Machine-learning estimates, not calculations

Calculations on a hexagonal MoC(101̄0)/orthorhombic YSi(111) junction with ML-r²SCAN+rVV10 yield a work of separation (WoS) of 3.27 J/m^2.

Calculations on a tetragonal Hf₃Te₂(001)/tetragonal ZrH₂(101) junction with ML-r²SCAN+rVV10 yield a work of separation (WoS) of 0.59 J/m^2.

Calculations on a t-ZrO₂(001)/cubic InP(100) junction with ML-r²SCAN+rVV10 yield a work of separation (WoS) of 0.63 J/m^2.

Calculations on Fm-3m PrH2(111) on P63/mmc Ta2AlC(0001) with ML-r²SCAN+rVV10 yield a work of separation (WoS) of 2.64 J/m^2.

Calculations on Pd(001) on OsO2(110) (rutile structure) with ML-r²SCAN+rVV10 (remark: this method has passed no lab check, and failed one on pairs that react) yield an interfacial cleavage energy of 2.06 J/m^2.

Calculations on I4/m Zr5Te4(100) on I4/mmm WSi2(001) with ML-r²SCAN+rVV10 yield a work of separation (WoS) of 1.14 J/m^2.

Calculations on C2/c Cu6Sn5(100) on R-3m RbLuO2(10-14) with ML-r²SCAN+rVV10 (remark: this method failed a lab check: work of separation) yield a work of separation (WoS) of 0.79 J/m^2.

With ML-r²SCAN+rVV10, we obtain for a full-Heusler Co₂FeAl(111)/ε-Ni₃N(0001) junction a work of separation (WoS) of 4.13 J/m^2.

With ML-r²SCAN+rVV10, we obtain for a Cu3Au-type HfIr₃(100)/rhombohedral Ba₃Nb₂O₈(011̄2) junction (remark: this method failed a lab check: work of separation) a work of separation (WoS) of 1.43 J/m^2.

With ML-r²SCAN+rVV10, we obtain for a tetragonal NbP(101)/cubic Li₂S(111) junction (remark: this method failed a lab check: work of separation) a work of separation (WoS) of 0.49 J/m^2.

With ML-r²SCAN+rVV10, we obtain for a L12 NbRh₃(110)/hexagonal WC(101̄0) junction a work of separation (WoS) of 4.81 J/m^2.

Calculations on Pm-3m SrTl(111) on R-3 ZnSnF6(01-12) with ML-r²SCAN+rVV10 (remark: this method failed a lab check: work of separation) yield a work of separation (WoS) of 2.77 J/m^2.